Machine-learning estimates, not calculations

{"formula": "bulk 2H-MoS2", "case": "complex of substitutional La on the Mo site and Lu substituting for Mo at nearest-neighbour separation", "xc": "ML-HSE06", "remark": "shallow levels aren't counted", "0/-1 level below the conduction band minimum [eV]": 0.9}
{"formula": "WSe2", "sg": "P63/mmc", "case": "Re interstitial, q = +2, bulk 2H", "xc": "ML-predicted HSE06", "hopping barrier for long-range diffusion [eV]": 1.57}